These calculated values have been blurred a little, so none is exact

HfZrO4 (Pc), Ta on Hf's site next to interstitial O, an ordered alloy
functional: approximate HSE06
remark: the host may rearrange around Ta_Hf–O_i(+3); the host may rearrange around O_i(+2)
association energy ((Ta(Hf)-O(i))³⁺ formed from Ta(Hf)⁺ + O(i)²⁺, isolated defects minus complex): -0.32 eV